Neural-network predictions for known or invented materials:

With ML-r2SCAN+D3, we obtain for glassy silicon-tellurium-selenium (18 at.% Si, 16 at.% Te and 66 at.% Se) (remark: a learned potential made the glass) an E_form of -0.19 eV/atom.
Calculations on RbLuMnSe3 in Cmcm with ML-r2SCAN+rVV10 yield a conduction-band effective mass of 2.45 m₀.
With ML-r2SCAN+U, we obtain for NiAlF₅ in C2/c, monoclinic (remark: without LO-TO splitting) a highest phonon wavenumber at q = 0 (without LO–TO splitting) of 702 1/cm.
Calculations on the La₃TaO₇(100) [Cmcm]/La₂SiO₅(010) [P2₁/c] interface with ML-r2SCAN+rVV10 with HSE06 band edges yield a ΔEv (La₃TaO₇ relative to La₂SiO₅) of 0.84 eV.
With ML-r²SCAN, we obtain for melt-quenched amorphous nickel-zirconium-indium-titanium (75 at.% Ni, 14 at.% Zr, 7 at.% In and 4 at.% Ti) (remark: a learned potential made the glass) a ρ of 8.53 g/cm3.
With ML-r²SCAN, we obtain for the (0001) facet of Al₃Re₄ in R3̄, rhombohedral an electron work function of 4.53 eV.
With ML-r2SCAN with HSE06's shift, we obtain for glassy Hf₂₄.₆La₅.₁Ti₄.₄O₆₅.₈ (remark: a learned potential made the glass; this method failed a lab check) a predicted optical band gap Eg from the Tauc plot of 4.47 eV.
With ML-HSE, we obtain for C at the As position (C_As) in arsenic pentoxide in P2₁2₁2₁, orthorhombic (remark: further charges may be stable) a (-1/0) defect level above the top of the valence band of 1.49 eV.
Calculations on glassy Si:H (89 at.% Si and 11 at.% H, ρ = 2.272 g/cm³) with ML-r²SCAN (remark: a learned potential made the glass) yield a low-frequency dielectric constant of 15.6.
Calculations on the (-112) surface of NaPrP2N6 in P-1 (from the bulk band edges) with ML-r²SCAN (remark: 4f levels left out) yield an IP of 5.46 eV.
With ML-HSE, we obtain for MgIrSn in F-43m a predicted band gap of 0.00 eV.
With ML-HSE, we obtain for the (210) facet of MoAl₇Ag₇RbF₃₂ in P1, triclinic (from the bulk band edges) an IP of 6.75 eV.
Calculations on the In(101) [I4/mmm]/ZrSiSe(001) [P4/nmm] interface with ML-r2SCAN+rVV10 (remark: this method failed a lab check) yield an interface separation energy of 0.51 J/m^2.
Calculations on W₂Ag₆InMn₈Mg₆ in I4/mmm, tetragonal with ML-r²SCAN yield a free-carrier plasma frequency of 3.17 eV.
With ML-r²SCAN, we obtain for Ti₄CaO₈ in P1̄, triclinic a predicted band gap of 0.17 eV.
With an ML model of the study of adsorption in HSE06 (starting from r2SCAN's structures), we obtain for the (001) surface of Y5Ru4Sn in P4/mmm a ΔE_H* (HSE06) of -0.91 eV.
Calculations on Ru₄ZrO₁₀ in P4₂/mnm, tetragonal with ML-HSE yield a formation energy from the elements of -1.55 eV/atom.
Calculations on the ZrO₂(111̄) [P2₁/c]/ZnSiAs₂(110) [I4̄2d] interface with ML-r2SCAN+rVV10 (remark: this method failed a lab check) yield an interface separation energy of 1.01 J/m^2.
Calculations on ThSF₂ in Pmmn, orthorhombic with ML-r²SCAN yield a hole effective mass of 0.88 m₀.
Calculations on PrAlO3 in Pm-3m with ML-r²SCAN yield a hole effective mass of 1.48 m₀.
With ML-r²SCAN, we obtain for the (213̄1) facet of In₂Al₁₀HfCa₉Li₂ in P3̄m1, trigonal a DFT-r2SCAN adsorption energy of atomic sulfur of -3.12 eV.
Calculations on amorphous Si89Zr11 oxynitride with 28% N with ML-r2SCAN+rVV10 (remark: a learned potential made the glass) yield an E_form of -2.41 eV/atom.
Calculations on TaRh3 on 6H-SiC(000-1) with ML-r2SCAN with HSE06 band edges (remark: this method failed a lab check) yield an electron injection barrier of 0.99 eV.
With ML-r2SCAN+rVV10, we obtain for the CuAlTe₂(001) [I4̄2d]/NaTmS₂(101̄4) [R3̄m] interface (remark: this method failed a lab check) an interface separation energy of 0.20 J/m^2.